Neural-network predictions for real and hypothetical materials (not simulated directly):

With ML-r2SCAN+rVV10, we obtain for Sr3AsP (space group P21/c, monoclinic) an estimated band gap volume deformation potential of -1.9 eV.
With ML-r2SCAN+rVV10, we obtain for Si2TeSe6 (space group R3, rhombohedral) an estimated band gap volume deformation potential of 1.3 eV.
With ML-r2SCAN meta-GGA, we obtain for TaO(SbO4) (space group Pnma, orthorhombic) an estimated band gap volume deformation potential of -6.1 eV.
Calculations on Co4O7 (space group P-1, triclinic) with ML-r2SCAN meta-GGA yield an estimated band gap volume deformation potential of 0.8 eV.
Calculations on PH7ClCuN2O6 (space group Pnma, orthorhombic) with ML-r2SCAN+rVV10 yield an estimated band gap volume deformation potential of 0.1 eV.
With ML-r2SCAN+rVV10, we obtain for BiY3O3S3 (space group R3m, rhombohedral) an estimated band gap volume deformation potential of 1.4 eV.
Calculations on C8H10N4OS2 (space group P21) with ML-r2SCAN+rVV10 yield an estimated band gap volume deformation potential of 1.4 eV.
Calculations on Na2RuO3 (space group C2/c, monoclinic) with ML-r2SCAN meta-GGA yield an estimated band gap volume deformation potential of 0.4 eV.
Calculations on Rb2O3F3 (space group R-3, rhombohedral) with ML-r2SCAN meta-GGA yield an estimated band gap volume deformation potential of 0.1 eV.
With ML-r2SCAN+rVV10, we obtain for BaAg2SiTeSe3 (space group P1, triclinic) an estimated band gap volume deformation potential of 2.4 eV.
Calculations on Lu3CuO5 (space group P-6m2, hexagonal) with ML-r2SCAN meta-GGA yield an estimated band gap volume deformation potential of -1.5 eV.
With ML-r2SCAN meta-GGA, we obtain for CaP4 (space group P21/c) an estimated band gap volume deformation potential of 2.4 eV.